A fitted model's guesses for materials that may not exist

At the ML-r2SCAN level, KMnO4 (#15) shows a static εr of 5.68.

According to ML-r2SCAN, a-SiO2/a-HfO2 (oxide layer: 75% Ta + 25% V) (remark: a learned potential made the glass; this method failed a lab check; the HfO2 is largely crystalline) has a shift in threshold voltage of -0.285 V.

At the ML-r2SCAN level, amorphous Ta39Ti31La30 oxide (remark: a learned potential made the glass) shows a DC dielectric constant of 23.0.

According to ML-r2SCAN, the interchange of one Si atom and one Fe atom in Fe2Si (#189) (charge: 0) has a ΔE for site exchange of a nearby atom pair of 1.70 eV.

At the ML-r2SCAN level, GdB2 on CdTe(110) shows an interface energy per unit area of 0.25 J m-2.

According to ML-r2SCAN, palladium containing dissolved nitrogen at 400 kelvin has a grain boundary segregation free energy of -0.44 eV.

At the ML-r2SCAN+rVV10 level, VReTe4 in bilayer form (remark: this method failed a lab check) shows a work of separation of 0.346 J m-2.

At the ML-r2SCAN level, Si0.91Hf0.09O0.255N1.163 glass (remark: a learned potential made the glass) shows a DC dielectric constant of 9.0.

According to ML-r2SCAN+rVV10, Cs3BiY2Se6 (#12) has an electron effective mass of 0.67 m0.

At the ML-r2SCAN level, Cu4MoO5 (#102) (temperature: 300) shows an isotopically pure average lattice thermal conductivity at 300 K (r2SCAN, BTE) of 1.98 W m⁻¹ K⁻¹.

At the ML-HSE06 level, Cd3Cr2O9 (#11) shows an estimated band gap Eg of 3.55 eV.

According to ML-RPBE, the CoTi2WN5(310) surface (#12) has a *CO adsorption energy ΔE from RPBE of -0.88 eV.

According to ML-r2SCAN with HSE06 band edges, Mo3P/GaAs (110) (remark: this method failed a lab check) has a Schottky barrier Φn of 0.60 eV.

At the ML model of a learned potential level, 37La2O3–38.4SiO2–24.7MgO glass (mol%) shows a ρ_mass of 4.98 g/cm^3.

At the ML-r2SCAN level, Ge7IrN16 (Amm2) shows a modulus of rigidity (G) of 72 GPa.

At the ML-r2SCAN+rVV10 level, K8BaNi5Te10 (Cm) shows an estimated band gap Eg of 0.41 eV.

According to ML-r2SCAN, Hf6Mg6GaBiP2 (#107) has a B0 of 85 GPa.

At the ML-PBEsol level, the Ba2Pd4AlSn(110) surface (#215) shows an E_vac − EF of 2.90 eV.

At the ML-r2SCAN, quasi-harmonic to first order level, Ca2ScSbO6 (P21/c) shows a mean linear thermal expansion coefficient at 300 K from r2SCAN of 7.8 ppm/°C.

At the ML-r2SCAN level, Cu2ZrO5 (#11) shows a heat of formation of -1.66 eV atom⁻¹.

According to ML-r2SCAN+rVV10 with HSE06 band edges, a cubic CdS (110)/MgB9N (01-15) stack has a valence band lineup (film measured from the substrate) of -1.09 eV.

According to ML-r2SCAN, Th2LuC2 (#164) has a heat of formation of -0.41 eV atom⁻¹.

At the ML-r2SCAN level, the (10-11) surface of LaGaCrO6 (P-31c) (from the bulk band edges) shows an ionization energy of 6.86 eV.

According to ML-r2SCAN, the HfSiO4/Pd3Sr interface (remark: a learned potential made the glass) has an unrelaxed work of adhesion of 1.50 J m-2.